None of the values below was calculated or measured; each is a machine-learned estimate of what the named method would yield. Some random noise has been added.

With exchange and correlation described by surrogate HSE06, the interstitial trapping energy (energy before capture minus energy after, neutral charge states throughout) for the defect in Ge (Fd-3m) made by adding the W_i defect to a single Mg4V defect is about 2.4 eV.
For a system consisting of the Fe interstitial directly beside the C interstitial in Ge (Fd-3m) (remark: all defects neutral), the surrogate HSE06 pair binding energy is about 2.2 eV.
Question: For a vacant site bordered by one Se and one S in substitutional positions in Si (remark: all defects neutral), what is the total vacancy-dopant binding energy in surrogate HSE06? Answer: about 5.2 eV.
Estimated interstitial binding energy (relative to the existing neutral cluster and a distant neutral interstitial, positive if bound) for the defect in germanium made by adding a single Hf interstitial to the vacancy-centred Zn3V cluster (surrogate HSE06): 2.8 eV.
